- ZrGe on diamond(111): ML-r2SCAN with HSE06 band edges (remark: this method failed a lab check) electron barrier 3.97 eV
- PtIn2 contact to GaAs(001): ML-r2SCAN with HSE06 band edges (remark: this method failed a lab check) electron barrier 0.78 eV
- ZrCu5 contact to H-terminated diamond(001): ML-r2SCAN with HSE06 band edges (remark: this method failed a lab check) electron barrier 4.65 eV
- Pt2Ge contact to InP(001): ML-r2SCAN with HSE06 band edges (remark: this method failed a lab check) electron barrier 0.44 eV
- Sc3RuC4 contact to Si(110), with interfacial Ag: ML-r2SCAN with HSE06 band edges (remark: this method failed a lab check) electron barrier 0.45 eV
- WB2 contact to H-terminated diamond(001): ML-r2SCAN with HSE06 band edges (remark: this method failed a lab check) electron barrier 4.91 eV
- MgY contact to AlP(110): ML-r2SCAN with HSE06 band edges (remark: this method failed a lab check) electron barrier 0.43 eV
- Pd2Si contact to AlGaN2(0001): ML-r2SCAN with HSE06 band edges (remark: this method failed a lab check) electron barrier 1.95 eV
- PdPb2 contact to Si(110): ML-r2SCAN with HSE06 band edges (remark: this method failed a lab check) electron barrier 0.65 eV
- MoRh3 contact to GaP(110): ML-r2SCAN with HSE06 band edges (remark: this method failed a lab check) electron barrier 1.22 eV
- ScNi2Ga contact to Si(111): ML-r2SCAN with HSE06 band edges (remark: this method failed a lab check) electron barrier 0.29 eV
- TiCu contact to In2AsP(110): ML-r2SCAN with HSE06 band edges (remark: this method failed a lab check) electron barrier -0.14 eV